Estimates from a network trained on simulations for real and hypothetical materials (not simulated directly)

Compound & Symmetry & System & Theory & Remark & Result \\
\hline
Zr2SiSbAs (111) surface & P4/mmm, No. 123 & - & ML-r²SCAN & - & E_surf 0.72 J m⁻² \\
a-HfO2 covered by crystalline NiOs & - & - & ML-r²SCAN & a learned potential made the glass; this method failed a lab check & gate electrode EWF 4.65 eV \\
Au3O4F & Cc, No. 9 & - & ML-HSE06 & - & predicted VBM–CBM gap 2.29 eV \\
MgAl2O4(001)–K(110) interface & - & - & ML-r2SCAN+rVV10 & this method failed a lab check & W_sep 0.28 J m⁻² \\
Gd2Mo2O9 & P21/c & (10-2) surface & ML-r²SCAN & - & IP 7.41 eV \\
Ca3Pb4V(SO4)8 & C2/m, No. 12 & - & ML-r2SCAN+U & - & G 27.0 GPa \\
ThO2(111)–Ru(0001) interface & - & - & ML-r2SCAN+rVV10 with HSE06 band edges & - & n-type Schottky barrier height 2.50 eV \\
LaSc2Co2RhS9 & P-42m, No. 111 & - & ML-GW (G0W0 from r2SCAN) & - & predicted VBM–CBM gap 0.82 eV \\
TiTa2 (101) surface & P4_2/mnm, No. 136 & - & ML-r²SCAN & - & E_surf 2.43 J m⁻² \\
AgGa3Zn6 & P2_1/m, No. 11 & - & ML-r²SCAN & - & intraband plasma frequency 6.64 eV \\
junction between La0.5Y0.5Ga0.25Sc0.75O3 and CaZr0.5Ge0.5O3, strained to La0.5Y0.5ScO3 (001) & - & - & an ML model of a dielectric-dependent hybrid + SOC & this method failed a lab check & valence band offset ΔE_v (positive if lower in CaZr0.5Ge0.5O3) 0.47 eV \\
IrWSb4C6O6F26 & P1, No. 1 & - & ML-r2SCAN+rVV10 & - & effective hole mass 23.4 m_e \\
TaZnGa2 & C2/m, No. 12 & - & ML-PBEsol & - & G 74 GPa \\
Cu (copper) & - & dilute Sn dopant & ML-r²SCAN & - & solution energy relative to the elemental solute 0.53 eV \\
La3IrAs & Cmcm, No. 63 & - & ML-LDA & - & G 23.0 GPa \\
CaHo2ZrN4 & I4/mmm, No. 139 & - & ML-r²SCAN & 4f levels left out & predicted VBM–CBM gap 0.37 eV \\